Approximate values from a learned model for materials that may not exist:

- Ca5Se4 (I4/m), (110) surface: ML-RPBE ΔE_O (RPBE) -2.0 eV
- amorphous Hf81Ge15La4 oxide: ML-r²SCAN+rVV10 (remark: a learned potential made the glass) ΔE_f -3.4 eV per atom
- amorphous Ga30Ge6Se64: an ML model of a learned potential specific mass 4.4 g cm⁻³
- SnSc (Cmcm), Sc/Sn site exchange, charge: 0: ML-DFT-r2SCAN formation energy of a close antisite pair 3.1 eV
- MnCs3Br5 (I4/mcm): ML-r²SCAN+U+rVV10 and HSE06 static k value 6.0
- Ta6ErGe6 (Amm2), neutral Ge-site vacancy, at the Ge-rich extreme: ML-DFT-r2SCAN E_form 2.5 eV
- amorphous Sb47Al33Ti12Y8 oxide: an ML model of a learned potential specific mass 4.2 g cm⁻³
- SnTi2Hf3Ge2B8 (P-6m2), Ge/Ti site exchange, charge: 0: ML-DFT-r2SCAN formation energy of a close antisite pair 3.9 eV
- chalcopyrite lithium aluminum ditelluride, substitutional O impurity at the Te site: ML-r²SCAN+rVV10 with HSE06 band edges (remark: further charges may be stable) (-/0) level relative to the valence band maximum 2.5 eV
- WC(10-10)/LaPt2(110) stack: ML-r²SCAN+rVV10 (remark: this method failed a lab check) separation work 3.4 J/m²
- Bi2RuSe5 (Pnc2): ML-PBEsol+U high-frequency dielectric constant ε_∞ 21
- Ca3Ge3Se4S2 (I41/acd): ML-HSE06+D3 predicted band-gap energy 1.3 eV